Crystal, Space group, System, Method, Remark, Result
strontium calcium germanide (SrCa3Ge2), Pmc21, Sb_Ge, ML-hybrid DFT (HSE06), further charges may be stable, transition level above valence band (+1/0) 0.78 eV
Zr0.76Si0.15Zn0.09O1.91 glass, -, -, ML-r2SCAN+rVV10, a learned potential made the glass, density 5.05 g/cm³